Rough figures, taken from calculations and perturbed at random.

In the case of PdSe2 on MoSe2, the band offset CBM(PdSe2) − CBM(MoSe2) from approximate r2SCAN+rVV10 with HSE06 band edges is about 0.14 eV.
We consider a La vacancy (V(La)) in hexagonal La2O3 (remark: the host may rearrange around v_La(-1)), for which the approximate r2SCAN metastable transition level ε(-/2-) measured from the VBM is 1.26 eV.
We consider an In–Nb defect pair (In(Hf)–Nb(Hf)) in monoclinic HfO2 (P21/c, #14), for which the approximate HSE06 binding energy (isolated defects minus complex) for (In(Hf)-Nb(Hf))[0] formed from In(Hf)[-] + Nb(Hf)[+] is about 0.22 eV.
Checked the approximate r2SCAN+rVV10 with HSE06 band edges band offset CBM(Cu2GeS3) − CBM(GdGaO3) for a monoclinic Cu2GeS3 (010)/orthorhombic perovskite GdGaO3 (100) stack (remark: 4f levels left out) and got -1.1 eV.
This section concerns an Al–F defect pair (Al(Ga)–F(O)) in InGaZnO4 (P2/m, #10, ordered alloy), whose binding energy (isolated defects minus complex) for Fermi energy at the conduction band edge in approximate HSE06 is about -0.02 eV.
For a hexagonal WSe2 (0001)/cubic PbTiO3 (100) stack, we find the approximate r2SCAN+rVV10 with HSE06 band edges band offset VBM(WSe2) − VBM(PbTiO3) to be 1.20 eV.
For reference, the approximate PBE0 transition level ε(2+/+) measured from the VBM for a Ca–Ti defect pair (Ca(Hf)–Ti(Hf)) in monoclinic HfO2 (P21/c, #14) (remark: the host may rearrange around Ca_Hf–Ti_Hf(+2); the host may rearrange around Ca_Hf–Ti_Hf(+1)) is 0.74 eV.
Checked the approximate r2SCAN lowest site segregation energy ΔE_seg for the Ba impurity in Ag at T = 750 K and got about -2.2 eV.
Entry for a Bi–Pt defect pair (Bi(Si)–Pt(Si)) in diamond cubic Si (remark: Bi_Si–Pt_Si(-1) has rearranged away from the named sites; Bi_Si–Pt_Si(-2) has rearranged away from the named sites; at or just beyond a band edge in HSE06): approximate HSE06 transition level ε(-/2-) measured from the VBM = 1.38 eV.
What does approximate r2SCAN give for the E_mig within the (0 0 1) plane of interstitial Au diffusion in wurtzite BeO (singly positive)? 1.34 eV.
Next is the Ga2AsP (001)–MoNi4 interface (remark: this method failed its lab check), where approximate r2SCAN with HSE06 band edges puts the Φ_Bn at about 1.68 eV.
Approximate r2SCAN E_mig within the (0 0 1) plane for diffusion of the Mg(Al)-V(Al) complex in corundum Al2O3 (net charge -4) (remark: 1 of the search's elastic bands or relaxations gave no result, which could hide a lower path; The guest and the vacancy have formal charges of one sign, so they may repel, and be kept together only by the definition): about 2.2 eV.
What does approximate r2SCAN give for the formation energy of a vacancy of Co migration by the vacancy mechanism in Ag (Fm-3m, fcc, on Ag's site, paired with a vacancy of Ag)? 0.8 eV.
Estimated impurity segregation energy (interface minus bulk GaAs) for the AlAs/GaAs(001) heterojunction with an interfacial F interstitial (0.78 x 10^14 cm^-2) (approximate r2SCAN): about -0.9 eV.
The approximate HSE06+SOC result for the band offset VBM(In0.5Al0.5Sb) − VBM(In0.375Al0.625Sb) of the interface of InxAl1−xSb (x = 0.5) with InxAl1−xSb (x = 0.375) on In0.375Al0.625Sb(110) is -0.15 eV.
Density functional theory with approximate HSE06 puts the metastable transition level ε(0/-) measured from the VBM for a Mg–H defect pair (Mg(Hf)–H(i)) in monoclinic HfO2 at 0.58 eV.
At the approximate HSE06 level, the binding energy (isolated defects minus complex) for neutral defects for an Al–Al defect pair (Al(Zn)–Al(Zn)) in cubic ZnSe is about -0.37 eV.
In the case of a wurtz-stannite AgCd2GaS4 (100)/trigonal BiPO4 (10-10) stack, the band offset VBM(AgCd2GaS4) − VBM(BiPO4) from approximate r2SCAN+rVV10 with HSE06 band edges is 1.84 eV.
